Estimates only: a machine-learned model predicted what each named method would give, and no value below is a calculation or measurement. Some random noise has been added.

The surrogate HSE06 binding energy (neutral pair relative to its separate neutral parts, positive if bound) for a pair of adjacent defects in germanium comprising a single Ta interstitial and substitutional Be is about 1.7 eV.
Note on substitutional Be sitting between the BaGe film and the Si(001) surface (remark: an idealized interface): interface segregation energy (referenced to the dopant inside the semiconductor, negative if the best interface site attracts it) with surrogate r2SCAN is -1.1 eV.
The surrogate HSE06 prediction for the attachment energy (one extra neutral interstitial joining a neutral cluster, positive if bound) of a single W interstitial attached to a monovacancy with one In substituted in its first shell in Si (Fd-3m) is 2.52 eV.
Estimated interfacial segregation energy (energy at the preferred interface site, taking the semiconductor interior as zero) for an interface between NbGe2 and SiGe(110) containing substitutional In (remark: an idealized interface) (surrogate r2SCAN): -0.9 eV.
Surrogate HSE06 | an extra Mo atom between lattice sites and one Br atom in place of a host Si atom on neighbouring sites in silicon | pair binding strength (energy by which the neutral pair lies below its separate neutral constituents) | 1.52 eV
The table lists the surrogate r2SCAN interfacial segregation energy (energy at the preferred interface site, taking the semiconductor interior as zero) for Sn occupying one Si site at the interface that Si(001) forms with amorphous CaO (remark: an idealized interface; a learned potential made the glass) as about -0.01 eV.
Surrogate HSE06 puts the neutral-pair binding energy for the B interstitial in the first coordination shell of Te at a site normally held by O in Al2O3 (C2/m) at -0.5 eV.
Entry for interstitial Ag at an interface site in the amorphous SiO1.22N0.52/Si(001) stack (remark: an idealized interface; a learned potential made the glass): surrogate r2SCAN interface segregation energy = -1.37 eV.
The surrogate r2SCAN work of separation (relaxed, with the impurity staying on whichever surface gives the lower energy) for an interface holding Mg at 0.94 monolayer coverage between Pt(001) and lithium niobate-type LiTaO3(10-10) (remark: not checked against measurements) is 0.9 J/m2.
Turning to P substituting for W and an added Ti atom on top of the layer on neighbouring sites in monolayer WS2, the surrogate HSE06 binding energy (drop in energy from two distant neutral defects to one neutral pair) amounts to about 4.9 eV.
Within surrogate r2SCAN, the dopant segregation energy for substitutional Ga on the Ge site at the interface that Ge(110) forms with Nb3Ge (remark: an idealized interface) comes to -0.54 eV.
[surrogate HSE06] The interstitial trapping energy (energy before capture minus energy after, neutral charge states throughout) for the vacancy-dopant cluster SbV in silicon after capturing an extra Li atom between lattice sites is about 1.57 eV.
According to surrogate r2SCAN+rVV10, the interfacial work of separation (both surfaces relaxed, impurity retained by the one that binds it more strongly) for the Ni(001)/In2O3(110) (bixbyite structure) junction incorporating 2.8e14 atoms/cm² of F (remark: this method failed a lab check: a work of adhesion's change between two substrates) equals 2.06 J/m².
Modelling one W atom in an interstitial position at the plane of contact between amorphous Ga2O3 and Si(001) (remark: an idealized interface; a learned potential made the glass) with surrogate r2SCAN, one finds that the interfacial segregation energy (energy at the preferred interface site, taking the semiconductor interior as zero) is 0.3 eV.
At the surrogate HSE06 level, the pair binding strength (energy by which the neutral pair lies below its separate neutral constituents) for the Te_O substitutional defect immediately neighbouring one Ag atom in place of a host Zn atom in ZnO (P63mc) is 0.77 eV.
At the surrogate r2SCAN level, the dopant segregation energy (best interface site relative to the semiconductor interior, negative if the interface is preferred) for Al on the Si sublattice located at the SiGe(001)/Cr3Si (A15) boundary (remark: an idealized interface) is about -0.8 eV.
